Machine-learning estimates, not calculations

crystal  method  remark  work of separation [J/m²]
P6₃/mmc Ti₂GaN (101̄1) grown on C2/m Ga₄GeO₈ (201)  ML-r2SCAN+rVV10  this method failed a lab check: work of separation  3.05
P2₁3 CoSi (110) grown on F4̄3m TiPtSn (110)  ML-r2SCAN+rVV10  this method failed a lab check: work of separation  3.52